triclinic InSeO₄H (space group P1̄), nickel substitutional on indium (Ni_In) | ML-DFT-HSE06 (remark: further charges may be stable) | (+1/0) thermodynamic transition level above the valence band edge: 0.44 eV
Rb2GaSb2 (space group Pnma) | ML-r2SCAN+rVV10 | effective hole mass: 1.56 mₑ
largely disordered ZrMg/a-HfO₂ interface | ML-DFT-r2SCAN (remark: a learned potential made the glass; this method failed a lab check) | Φm,eff: 3.46 eV
orthorhombic Os₁₀Ga₃Nb₅Sc₂ (space group Amm2) | ML-DFT-HSE06 | predicted VBM–CBM gap: 0.00 eV
trigonal Mg₂Tl₂S₅ (101̄2) (space group P3̄m1) | ML-DFT-r2SCAN | E_vac − E_VBM: 5.77 eV
TaFe2Si2 (space group I4/mmm), (001) surface | ML-DFT-r2SCAN | work function Φ: 3.99 eV
In0.6875Ga0.3125As0.875Sb0.125/In0.25Al0.75As on GaSb(001) | ML-HSE06 + SOC (remark: this method failed a lab check) | band offset CBM(second layer) − CBM(first layer): 0.90 eV
monoclinic Al₃TaTi (space group C2/m) | ML-DFT-r2SCAN | predicted VBM–CBM gap: 0.00 eV
orthorhombic CaAsF₇ (space group Imma), vacancy-mediated calcium self-diffusion, ion charge: 2, path: the easiest | ML-HSE06 on a learned potential's paths | migration energy barrier: 1.48 eV
tetragonal CaSr₂SbN (space group P4/mmm) | ML-DFT-r2SCAN | effective hole mass: 0.312 mₑ
amorphous Zn₀.₇W₀.₂₂In₀.₀₈O₁.₄₈ | ML-r2SCAN with HSE06's shift (remark: a learned potential made the glass; this method failed a lab check) | predicted Tauc band gap: 3.55 eV
Ga₀.₂₅In₀.₇₅As/GaSb, coherently strained to (001)-oriented CdTe | ML-HSE06 + SOC (remark: this method failed a lab check) | band offset CBM(second layer) − CBM(first layer): 0.74 eV